{"compound": "Gd2(CN2)3", "space_group": "C2/m", "method": "ML-DD-r²SCANH", "DD-r2SCANH minimum direct gap minus fundamental gap [eV]": 0.106}
{"compound": "rhombohedral InLa₃Te₆", "space_group": "R3̄", "method": "ML-DD-r²SCANH with spin-orbit coupling", "DD-r2SCANH minimum direct gap minus fundamental gap [eV]": 0.076}
{"compound": "monoclinic NbS₃Ta", "space_group": "Cm", "method": "ML-DD-r²SCANH with spin-orbit coupling", "DD-r2SCANH minimum direct gap minus fundamental gap [eV]": 0.208}
{"compound": "monoclinic Al₂KO₆Sb", "space_group": "P2/m", "method": "ML-DD-r²SCANH", "DD-r2SCANH minimum direct gap minus fundamental gap [eV]": 0.070}